Estimated by a model fitted to DFT

| crystal | case | functional | binding energy for Ti_Hf(-1) + H_i(-1) → Ti_Hf–H_i(-2) [eV] |
|---|---|---|---|
| polar orthorhombic HfO2 | Ti on Hf's site next to interstitial H | ML-estimated HSE06 | 0.03 |